# Output of a DFT surrogate for real and hypothetical materials (not calculations)

Calculations on the (202̄1) surface plane of LiCo₆Ge₆ (P6/mmm) with ML-RPBE yield a H adsorption energy (RPBE) of -0.54 eV.
Calculations on the (001) surface of K2Tl3Sb5Se15 (P21) with ML-RPBE yield a H adsorption energy (RPBE) of 0.48 eV.
Calculations on the (403̄) surface plane of Mo₃Ga₄ (C2/m) with ML-r2SCAN meta-GGA yield an Ead of O using r²SCAN of -0.82 eV.
With ML-RPBE, we obtain for the (112̄1) surface plane of TaAl₁₅C₈ (P3m1) a DFT-RPBE CO adsorption energy of -1.44 eV.
Calculations on the (01-12) surface of K2TiTe3O12 (R-3m) with an ML model of the study of adsorption in HSE06 (starting from r²SCAN's structures) yield a HSE06 adsorption energy of OH of 1.07 eV.
With ML-r2SCAN meta-GGA, we obtain for the (101̄0) surface plane of Ti₄SiC₃ (P6₃/mmc) an Ead of H using r²SCAN of -0.29 eV.
With an ML model of the study of adsorption in HSE06 (starting from r²SCAN's structures), we obtain for the (100) surface plane of MnTa₄Se₈ (F4̄3m) a HSE06 adsorption energy of CO of -1.06 eV.
With ML-r2SCAN meta-GGA, we obtain for the (101̄4) surface plane of HfAg₁₂Se₃S₁₇ (R3) an OH adsorption energy (r2SCAN) of 0.37 eV.
With ML-r2SCAN meta-GGA, we obtain for the (112̄3) surface plane of V₂SbS (R3̄m) an Ead of O using r²SCAN of -1.04 eV.
With an ML model of the study of adsorption in HSE06 (starting from r²SCAN's structures), we obtain for the (102) surface plane of TaAl₂Si (I4̄m2) a HSE06-calculated fluorine adsorption energy ΔE_F of -1.68 eV.
Calculations on the (001) surface plane of CaAgGe (C2/m) with an ML model of the study of adsorption in HSE06+D4 (starting from r²SCAN+rVV10's structures) yield an adsorption energy E_ads of CO calculated using HSE06 with the D4 dispersion correction of -0.74 eV.
Calculations on the (211) surface plane of YHf₄V₃N₄ (P1̄) with ML-RPBE yield a DFT-RPBE CO adsorption energy of -2.78 eV.
With ML-r2SCAN meta-GGA, we obtain for the (201) surface plane of Th₂Pt₂In (P4/mbm) an Ead of F using r²SCAN of -2.53 eV.
Calculations on the (301̄) surface plane of Li₅AsO₅ (C2/m) with ML-RPBE yield a H adsorption energy (RPBE) of 0.17 eV.
With ML-RPBE, we obtain for the (11-20) surface of Ca2Au7NiTe9 (R3m) a H adsorption energy (RPBE) of 0.04 eV.
Calculations on the (001) surface of Sr3LaSe4 (Cmmm) with an ML model of the study of adsorption in HSE06 (starting from r²SCAN+rVV10's structures) yield a HSE06-calculated oxygen adsorption energy ΔE_O of -0.63 eV.
With ML-RPBE, we obtain for the (110) surface of MgPt3In5 (C2/c) a C adsorption energy (RPBE) of 3.87 eV.
Calculations on the (101) surface plane of BaTi₃Ga₅ (P4/mmm) with ML-RPBE yield a DFT-RPBE OH adsorption energy of -1.47 eV.
With ML-RPBE, we obtain for the (111) surface plane of MoB (molybdenum monoboride) (Cmcm) a N adsorption energy (RPBE) of -0.78 eV.
Calculations on the (10-13) surface of Nb2MnB6 (P6/mmm) with ML-RPBE yield a DFT-RPBE OOH adsorption energy of 2.54 eV.
With an ML model of the study of adsorption in HSE06+D4 (starting from r²SCAN's structures), we obtain for the (110) surface of Sc6V21C26 (Fm-3m) an E_ads(F) from HSE06+D4 of -2.28 eV.
Calculations on the (201̄) surface plane of SbTeSe (C2/m) with an ML model of the study of adsorption in HSE06+D4 (starting from r²SCAN's structures) yield an adsorption energy E_ads of CO calculated using HSE06 with the D4 dispersion correction of -0.17 eV.
With ML-RPBE, we obtain for the (101̄2) surface plane of Sc₂TiP₃ (P3̄m1) an O adsorption energy (RPBE) of -0.21 eV.
With ML-r2SCAN meta-GGA, we obtain for the (10-11) surface of AlZr4N3 (P63/mmc) an Ead of H using r²SCAN of -1.21 eV.